At the ML-r²SCAN level, BaLa4Mg (P4/mmm) shows a reflectance at 450 nm of 63.2 %. According to ML-r²SCAN, YCu2Au (Cmcm) has a reflectance at 450 nm of 51.5 %. At the ML-r²SCAN level, Ce6Ti9Mn3ZnGa11 (P4mm) shows a reflectance at 450 nm of 51.1 %. According to ML-r²SCAN, Pa3Pd7P4 (C2/m) has a reflectance at 450 nm of 47.1 %.